## LaMgAuZn in No. 216
ML-DFT (r2SCAN) results
formation energy per atom: -0.50 eV per atom

## Cu alloyed with Hf (T = 500 K)
ML-DFT (r2SCAN) results
ΔG_seg (bulk → GB): -0.86 eV

## Sc2(AsO4)(PO4) in No. 154
ML-DFT (r2SCAN) results
ε_∞ (r2SCAN): 3.18

## amorphous Ta57Si37Al6 oxide
ML-r2SCAN with HSE06's shift results
remark: a learned potential made the glass; this method failed a lab check
predicted optical band gap E_g from the Tauc plot: 4.97 eV

## NdCrSe3 in No. 62
ML-DFT (r2SCAN) results
high-frequency relative permittivity: 12.1

## GaPON2 in P21
ML-HSE06 with spin-orbit coupling where it matters, over all directions results
average electron effective mass: 0.49 mₑ

## Rb3Eu(TaO4)2 in No. 164
ML-DFT (r2SCAN) results
m_h*: 10.4 mₑ

## Ra7In3O2 in Cmmm
ML-DFT (r2SCAN) results
elastic shear modulus: 14.4 GPa

## CaS3 in No. 113
ML-r2SCAN+rVV10 results
average linear thermal expansion coefficient at 300 K: 19.1 ×10⁻⁶ K⁻¹

## Sc7Nb8Ag7Ge2C7 in I-4m2
ML-r2SCAN, quasi-harmonic to first order results
r2SCAN-calculated average linear thermal expansivity at T = 300 K: 8.4 ×10⁻⁶ K⁻¹

## KHfO(AsO4) in No. 15
ML-DFT (r2SCAN) results
predicted E_g: 4.04 eV

## bilayer CaB2N2H10
ML-r2SCAN+rVV10 results
remark: this method failed a lab check
work of separation W_sep: 0.277 J/m^2

## β-Ga2O3 (010) with a PdGa overlayer
ML-r2SCAN with HSE06 band edges results
remark: this method failed a lab check
n-type Schottky barrier: 0.91 eV

## LiY2IrO6 in No. 14
ML-DFT (r2SCAN) results
remark: without LO-TO splitting
highest phonon wavenumber at q = 0 (without LO–TO splitting): 691 cm-1

## amorphous Hf70N15Ta9Zr6 oxide
ML-DFT (r2SCAN) results
remark: a learned potential made the glass
DC dielectric constant: 19.0

## BaTeS3 in No. 62, barium-site potassium (K(Ba)), at the chemical potential limit most favorable to the defect
ML-r2SCAN+rVV10 with HSE06 band edges results
remark: further charges may be stable
formation energy for E_F in the middle of the band gap: -0.09 eV

## CaSn3O4 in No. 2
ML-DFT (r2SCAN) results
predicted E_g: 1.48 eV

## NaNdZn14Se2S2O20 in No. 2
ML-DFT (r2SCAN) results
static relative permittivity: 12.4

## P21/c MoO2(100) on P21/m HfS3(001)
ML-r2SCAN+rVV10 with HSE06 band edges results
remark: this method failed a lab check
n-type Schottky barrier: 0.24 eV

## a-SbH (atomic ratio Sb:H = 95:5, density 2.535 g/cm³)
ML-r2SCAN+rVV10 results
remark: a learned potential made the glass
ΔE_form: 0.28 eV per atom

## amorphous Ti66Ta34 oxide
ML-r2SCAN+rVV10 results
remark: a learned potential made the glass
ΔE_form: -3.19 eV per atom

## Mg2CdSeS2 in Cmc21, interstitial H
an ML model of the study of a defect (r2SCAN+rVV10, against HSE06's band edges) results
remark: further charges may be stable
defect formation energy for a midgap Fermi level, minimized over the allowed atomic chemical potentials: 1.64 eV

## a-SbBTe (atomic ratio Sb:B:Te = 19:23:58)
ML-DFT (r2SCAN) results
remark: a learned potential made the glass
DC dielectric constant: 23.7

## BaSr2Sb2O8 in No. 166
ML-hybrid DFT (HSE06) results
high-frequency relative permittivity: 3.21

## tetragonal AlGaAs2 (100) [zincblende (110)] covered by face-centered cubic Ag (110)
ML-r2SCAN+rVV10 results
remark: this method failed a lab check
W_sep: 1.25 J/m^2

## a-GaGeAsSe (atomic ratio Ga:Ge:As:Se = 11:15:26:48)
ML-r2SCAN+D3 results
remark: a learned potential made the glass
energy of formation per atom: -0.19 eV per atom

## KNaAg2BPS6 in No. 82
ML-r2SCAN+rVV10 results
remark: without LO-TO splitting
highest phonon wavenumber at q = 0 (without LO–TO splitting): 677 cm-1

## AlN (10-10) with a Be4B overlayer
ML-r2SCAN with HSE06 band edges results
remark: this method failed a lab check
n-type Schottky barrier: 2.58 eV

## CoThCl6 in P21/c
ML-r2SCAN+U+rVV10 results
m_h*: 7.5 mₑ

## Lu2SnO5 in No. 63, tin-site niobium (Nb(Sn))
ML-hybrid DFT (HSE06) results
remark: further charges may be stable
(+1/0) level relative to the valence band maximum: 3.76 eV

## a-GeSiTe (atomic ratio Ge:Si:Te = 16:34:50)
ML-r2SCAN+rVV10 results
remark: a learned potential made the glass
ΔE_form: 0.07 eV per atom

## Sc2GeWSeS6 in Pm
ML-r2SCAN and r2SCAN+rVV10 results
static relative permittivity: 14.3